Surrogate-model predictions

Crystal  Symmetry  System  Theory  Remark  Result
rutile TiO2  -  Cl atom occupying an O site next to interstitial N  estimated HSE06  shallow levels aren't counted  ε(+1/0) − E_V 1.9 eV
ceria (CeO2)  Fm-3m  Ge on Ce's site next to interstitial Fe  ML-estimated HSE06  shallow levels aren't counted  transition level above valence band (-1/-2) 3.39 eV